Machine-learning estimates, not calculations

When Cu on Hf's site next to Y on Hf's site in monoclinic HfO2 (P21/c) is calculated with ML-estimated HSE06, the pair binding energy (Fermi level at the host's own trapped hole's level, > 0 is attractive) is 0.84 eV.

We ran ML-predicted HSE06 on a complex of Ge substituting for C and C on the Si site in 3C-CSi and found that its pair binding energy (Fermi level at the valence band maximum, > 0 is attractive) is 1.85 eV.